Predictions of a model fitted to DFT for possibly hypothetical materials (not first-principles results):

Crystal	Space group	System	Method	Remark	Result
LiInAg2XeCl8	R3	-	ML-r²SCAN+D4	-	elastic shear modulus 7 GPa
Ca6LaIn2Sn3	#230	-	ML-r2SCAN	-	ΔHf -0.7 eV/atom
amorphous Al2O3–crystalline NiW interface	-	-	ML-r2SCAN	a learned potential made the glass	ideal work of separation with unrelaxed surfaces 2.5 J m⁻²
amorphous HfO2–largely disordered Tl3Zr interface, interfacial oxygen 4.5 nm⁻²	-	-	ML-r2SCAN	a learned potential made the glass	ideal work of separation with unrelaxed surfaces 3.1 J m⁻²
Ag(001)/Y2O3(110) (bixbyite type)	-	-	ML-r²SCAN+rVV10	this method failed a lab check	work of interfacial separation per unit area 0.9 J m⁻²
Mg3CoO4	#6	Mg–Co antisite pair, charge: 0	ML-r²SCAN+U	-	ΔE for site exchange of a nearby atom pair -0.1 eV
Mg2AlSbO6	#146	-	ML-r2SCAN	without LO-TO splitting	maximum zone-center phonon frequency (no LO-TO splitting) 731 1/cm
Pb(100) contact to single-layer PtTe2	-	-	ML-r²SCAN+rVV10	-	work of separation without relaxation 0.5 J m⁻²
Si covered by amorphous Tm0.7Si0.3O1.65	-	-	ML-r²SCAN with hybrid band edges	a learned potential made the glass; this method failed a lab check; 4f levels left out	conduction band discontinuity ΔEc (positive if higher in the insulator) 2.0 eV
TbRhSb	P-62m	-	ML-HSE06	4f levels left out	estimated band gap Eg 0.0 eV
Mg2PtCu3	#166	-	ML-r2SCAN	-	ħω_p 5.8 eV
C9TiSnO21	#14	-	ML-r2SCAN	-	bulk modulus B0 19 GPa
Tc5Ge3	#140	(100) face	ML-r2SCAN	-	electron work function 4.4 eV
CaCs2Zr6N9	#164	-	ML-r2SCAN	-	estimated band gap Eg 0.0 eV
Ag3Ge5P6	#217	interstitial H (H_i)	an ML model of the study of a defect (r²SCAN, against HSE06's band edges)	further charges may be stable	defect formation energy at mid-gap under the most favorable growth conditions 1.5 eV
In3GeTe3S3	#2	-	ML-r²SCAN and r²SCAN+rVV10	-	high-frequency dielectric constant ε∞ 7.7